Machine-learning estimates for possibly hypothetical materials (not first-principles results).

With ML-DFT-HSE06, we obtain for K3Tl4AgS4F28 in P21/c a predicted energy band gap of 4.76 eV.

With ML-DFT-r2SCAN, we obtain for TaTi6Co in Amm2 a shear modulus μ of 45.8 GPa.

Calculations on the 1L-ZrSe2/Cu3Au(111) interface with ML-r²SCAN+rVV10 yield an unrelaxed separation energy per unit area of 0.89 J/m2.

With ML-DFT-r2SCAN, we obtain for Mn5Co2 in C2/c a ρ(300 K) of 74 μΩ-cm.